Surrogate-model predictions

## CuAu-I ordered InGaAs2 (space group P-4m2), N on As's site next to Ni on In's site, an ordered alloy
surrogate HSE06 hybrid DFT results
E_bind (> 0 is attractive) for (N_As–Ni_In)⁰ formed from N_As⁰ + Ni_In⁰: -0.07 eV